Estimates, from a fitted model

Columns: ML-estimated resistivity [μΩ cm]; ML-estimated bulk modulus [GPa]; ML-estimated heat of formation [eV/atom]; ML-estimated total thermal conductivity [W/(m K)]
NbGeS (Pnma, No. 62) | 136 139 -0.8 7.2
Fe₀.₉Mn₀.₁ | 26.0 142 0.00 35.7
YbSi₂Ru₂ | 63 152 -0.8 17.4
Er₂Al₄FeSi₂ | 55 99 -0.59 16.2
BaAs₁₂Os₄ | 459 142 -0.39 3.88
As₂Ce₀.₉₃Ru₂Sm₀.₀₇ | 119 102 -0.8 8.8
CaOs₄Ge₁₂ | 203 142 -0.18 4.40
Gd0.96Ce0.04Rh3C | 171 188 -0.54 5.8